Estimated by a model fitted to DFT

monoclinic hafnium oxide (No. 14), Fe–S defect pair (Fe(Hf)–S(O)); ML-estimated hybrid DFT (HSE06); binding energy (positive if they attract) (Fermi level at the conduction band's bottom): 0.82 eV
IGZO (InGaZnO₄) (No. 10), As–Sn defect pair (As(Zn)–Sn(In)), an ordered alloy; surrogate hybrid DFT (HSE06); binding energy (positive if they attract) (As_Zn(+2) + Sn_In(+1) → As_Zn–Sn_In(+3)): -0.66 eV